Neural-network predictions for known or invented materials:

ML-r2SCAN+rVV10 run on Ga (001) on a LiH (100) substrate finished: minimum distance across the interface d_min = 1.85 Å